Machine-learning estimates, not calculations

## 3C-SiC, pair made of a substitutional ruthenium impurity at the carbon site and a substitutional indium impurity at the silicon site
ML-predicted HSE results
remark: shallow levels aren't counted
transition level above valence band (+2/+1): 1.29 eV

## alpha-Al$_2$O$_3$ (space group R-3c), pair made of a substitutional yttrium impurity at the aluminum site and a substitutional silicon impurity at the oxygen site
ML-predicted HSE results
remark: shallow levels aren't counted
transition level above valence band (0/-1): 4.4 eV